Estimates, from a fitted model

Each compound, then its ML-estimated fundamental band gap [electron volts]
Hg1 Mg2 Sb2 is 0.27
Pb0.86Sn0.1Se0.9Te0.14 is 0.21
Cd1 Li2 Sn1 Te4 is 1.13
LiNiP0.47V0.53O4 is 2.66
Be0.2Zn0.8O is 3.88
Pb0.28Sn0.72Te is 0.07
Al1 F4 Na1 O2 is 2.84
Ag1 H2 O9 P3 [P-1] is 4.30
O1 S6 Si2 Sr2 Zn1 is 4.31
C14.4O1.6H22Br6F2N2Sn is 2.65
Hg1 I6 Pd1 Rb2 is 1.34
Ag1 As2 Bi1 S6 is 1.41
Ba2 Ca1 O9 S3 is 5.85
Bi1 Mo2 Na1 O8 is 2.95
Ag2 Ba1 O12 P4 [P4/nbm] is 4.12
In2 Se2 Te1 is 1.58
Ag0.9Cu0.1In2Se3Cl is 1.63
Ga0.6In0.4Sb is 0.41
K3Ta0.15V0.85W12S40 is 1.34
As2 Ga1 Nd1 is 0.66
RbAg0.63Tl0.21Br3 is 1.49
Ba1 O4 Y2 is 5.22
K2Zn3(GeS4)2 is 3.23
Ga1 S8 Sb4 is 1.71
TaCu0.98Zn0.02O3 is 2.26
Ag3 Tb1 Te3 is 0.60
B1 C1 Nd1 O6 Si1 is 6.16
CaAgSF is 2.84
Cs0.7Rb0.3V3Se2O12 is 2.45
Ru0.96Ir0.04Se2 is 0.84
TlInS1.98Te0.02 [C2/c] is 2.38
Br6 K2 W1 is 1.53